Surrogate-model predictions (not first-principles results):

When amorphous Fe64B21Co6Zr9 is calculated with ML-DFT-r2SCAN (remark: a learned potential made the glass), the formation energy is -0.03 eV/atom. We ran ML-DFT-HSE06 on RbGa₃SiSb₂ in Ama2, orthorhombic and found that its estimated energy gap is 0.24 eV. When InSb(110) on an Au(100) substrate is calculated with ML-r²SCAN+rVV10 (remark: this method failed a lab check), the interface separation energy is 1.53 J m-2. We ran an ML model of the study of a defect (r²SCAN+rVV10, against HSE06's band edges, with one trapped carrier's self-interaction removed) on the Lu(S) defect in CaLu₂S₄ in Pnma, orthorhombic (remark: further charges may be stable) and found that its defect formation enthalpy at mid-gap EF under the growth conditions most favourable to the defect is 2.18 eV. We ran ML-r²SCAN+rVV10, from the Fermi surface on titanium monoantimonide in P6₃/mmc, hexagonal and found that its ⟨ωp⟩ is 2.50 eV. We ran ML-r²SCAN+rVV10 with HSE06 band edges on La₂O₂S(0001) with an In(001) overlayer (remark: this method failed a lab check) and found that its ΦBn is 1.36 eV. We ran ML-r²SCAN+U on CrVMo2O6 in R3 and found that its hole effective mass mh* is 7.3 m_e. We ran ML-r²SCAN on a learned potential's paths on V(N) migration in B₅CN₄ in I4̄m2, tetragonal (path: the easiest) and found that its activation energy for migration is 4.34 eV. We ran ML-r²SCAN+rVV10 on Ca(001) on Bi₂O₃(010) (bismite structure) (remark: this method failed a lab check) and found that its work of interfacial separation per unit area is 2.77 J m-2. When Sr₃LaGaAg₂F₁₄ in P3̄1c, trigonal is calculated with ML-DFT-r2SCAN, the average lattice thermal conductivity κL at 300 K without isotope scattering (Boltzmann transport equation, r2SCAN) is 0.99 W/mK. We ran ML-DFT-r2SCAN on LiCaAs(001) surface in Pnma, orthorhombic and found that its surface energy σ is 0.88 J m-2. When Zr(0001) on S-ended Ti₂SC(0001) (211 MAX structure) is calculated with ML-r²SCAN+rVV10 (remark: this method failed a lab check), the work of interfacial separation per unit area is 3.71 J m-2.